crystal	space group	theory	onset of direct absorption at 1 per μm [eV]
orthorhombic Rb3ReO3	Cmcm, #63	ML-r²SCAN shifted to the HSE06 gap	3.25
SiSnAt4	P2/m	ML-r²SCAN+rVV10 shifted to the HSE06 gap	1.75
trigonal Bi3SH7	P3m1, #156	ML-r²SCAN shifted to the HSE06 gap+SOC	1.91
monoclinic NaRb2USe4	P2/m, #10	ML-r²SCAN+rVV10 shifted to the HSE06 gap	1.95
tetragonal SrCu2Se2	I4/mmm, #139	ML-r²SCAN shifted to the HSE06 gap	1.60
monoclinic BiLu(CO3)2	C2/c, #15	ML-r²SCAN shifted to the HSE06 gap	4.43
Sr3(BH4)3(BO3)	Cmc21	ML-r²SCAN shifted to the HSE06 gap	6.66
In2AlAsP2	I-4m2	ML-r²SCAN+rVV10 shifted to the HSE06 gap	1.84